Estimated by a model fitted to DFT

At the ML-predicted r2SCAN+rVV10 level, Fm-3m Ag(111) on Fm-3m NiSi2(110) shows a work of separation of 1.97 J m-2.
At the ML-predicted r2SCAN+rVV10 level, Zr(0001) on MoSi-ended Mo3Si(001) (A15 structure) (remark: this method has passed no lab check, and failed one on pairs that react) shows a work of separation of 4.01 J m-2.
According to ML-predicted r2SCAN+rVV10, cubic PrB<sub>6</sub> (111)/hexagonal TaGe<sub>2</sub> (0001) has a work of separation of 2.26 J m-2.
At the ML-predicted r2SCAN+rVV10 level, cubic AlSb (111)A/cubic PbSe (111) shows a work of separation of 1 J m-2.